ML estimates for possibly hypothetical materials.

ML-r2SCAN+rVV10 run on Hf₁₀Al₂Zn₄HgSn₈Te₄ in C2/m, no. 12 finished: magnetic moment per atom = 0.000 μ_B/atom
ML-r2SCAN+U shifted to the HSE06 gap run on MgNi(TeO3)2 in C2/c finished: energy at which direct absorption first reaches 1 per micrometre = 4.12 eV
ML-r2SCAN+U run on La2YAlO6 in R-3, (11-20) surface finished: occupied surface-state energy relative to the VBM = 0.256 eV
ML-r²SCAN run on P₂O₅ in Pnna, no. 52 finished: volume = 12.2 A^3/atom